## melt-quenched amorphous As₀.₄₆Te₀.₄₂Al₀.₁₂
an ML model of a learned potential results
ρ: 5.0 g cm⁻³

## melt-quenched amorphous Se₀.₇₈S₀.₁₇Si₀.₀₅
an ML model of a learned potential results
ρ: 3.6 g cm⁻³

## amorphous Ga93Mg7 oxynitride with 36% N
an ML model of a learned potential results
ρ: 4.3 g cm⁻³

## melt-quenched amorphous Se₀.₈₄Si₀.₀₉Ga₀.₀₇
an ML model of a learned potential results
ρ: 3.9 g cm⁻³

## melt-quenched amorphous Te₀.₅₇Si₀.₂₅Ga₀.₁₆As₀.₀₂
an ML model of a learned potential results
ρ: 4.5 g cm⁻³

## amorphous Si86Ti14 oxide
an ML model of a learned potential results
ρ: 2.3 g cm⁻³

## melt-quenched amorphous Mg₀.₄₉Si₀.₂₆Al₀.₂₅O₁.₃₉
an ML model of a learned potential results
ρ: 2.8 g cm⁻³

## melt-quenched amorphous silicon lanthanum oxynitride (La/(Si+La) = 0.1, N/(N+O) = 0.37)
an ML model of a learned potential results
ρ: 3.1 g cm⁻³

## melt-quenched amorphous Se₀.₆₉As₀.₂Ge₀.₁₁
an ML model of a learned potential results
ρ: 4.1 g cm⁻³

## melt-quenched amorphous Si₀.₅₄Mg₀.₄₁Sc₀.₀₅O₁.₅₆
an ML model of a learned potential results
ρ: 2.6 g cm⁻³

## melt-quenched amorphous aluminum tellurium oxynitride (Te/(Al+Te) = 0.38, N/(N+O) = 0.2)
an ML model of a learned potential results
ρ: 4.0 g cm⁻³

## amorphous La82Si13Mg5 oxide
an ML model of a learned potential results
ρ: 5.6 g cm⁻³

## amorphous Sr46Al36Si18 oxide
an ML model of a learned potential results
ρ: 3.6 g cm⁻³

## amorphous Si49Al36Sc15 oxide
an ML model of a learned potential results
ρ: 2.6 g cm⁻³

## amorphous Si41Sr35Al24 oxide
an ML model of a learned potential results
ρ: 3.3 g cm⁻³

## melt-quenched amorphous La₀.₇Si₀.₁₉Y₀.₁₁O₁.₅₉
an ML model of a learned potential results
ρ: 5.5 g cm⁻³

## melt-quenched amorphous Te₀.₃₅Se₀.₃₅Ga₀.₂₄Sb₀.₀₆
an ML model of a learned potential results
ρ: 5.1 g cm⁻³

## amorphous Sr48Si47Ti5 oxynitride with 37% N
an ML model of a learned potential results
ρ: 3.7 g cm⁻³

## melt-quenched amorphous Ta₀.₆₄Si₀.₁₉Sc₀.₁₇O₂.₂₃
an ML model of a learned potential results
ρ: 5.6 g cm⁻³

## melt-quenched amorphous Al₀.₄Si₀.₂₈Ta₀.₁₆Mg₀.₁₆O₁.₇₂
an ML model of a learned potential results
ρ: 3.7 g cm⁻³

## melt-quenched amorphous silicon tantalum aluminum oxynitride (Ta/(Si+Ta+Al) = 0.37, Al/(Si+Ta+Al) = 0.17, N/(N+O) = 0.12)
an ML model of a learned potential results
ρ: 4.3 g cm⁻³

## melt-quenched amorphous Mg₀.₅₁Si₀.₄₃Y₀.₀₆O₁.₄₆
an ML model of a learned potential results
ρ: 2.9 g cm⁻³

## melt-quenched amorphous Si₀.₉₅Sc₀.₀₅O₁.₉₈
an ML model of a learned potential results
ρ: 2.2 g cm⁻³

## amorphous Al27Te23Si50
an ML model of a learned potential results
ρ: 3.9 g cm⁻³

## melt-quenched amorphous aluminum tellurium oxynitride (Te/(Al+Te) = 0.48, N/(N+O) = 0.07)
an ML model of a learned potential results
ρ: 4.0 g cm⁻³

## melt-quenched amorphous silicon tantalum oxynitride (Ta/(Si+Ta) = 0.17, N/(N+O) = 0.19)
an ML model of a learned potential results
ρ: 3.3 g cm⁻³

## amorphous Ge12Sb6Te78Se4
an ML model of a learned potential results
ρ: 5.6 g cm⁻³

## melt-quenched amorphous Ga₀.₄Se₀.₃₅Te₀.₂₅
an ML model of a learned potential results
ρ: 4.8 g cm⁻³

## amorphous S64La29Ti7 oxide
an ML model of a learned potential results
ρ: 3.8 g cm⁻³

## amorphous Sb24Ga9S55Se12
an ML model of a learned potential results
ρ: 4.0 g cm⁻³

## a-Sc12.4Ga11.7Ta11.3O64.5
an ML model of a learned potential results
ρ: 5.4 g cm⁻³

## melt-quenched amorphous Ga₀.₈₇Ta₀.₁₃O₁.₆₃
an ML model of a learned potential results
ρ: 4.8 g cm⁻³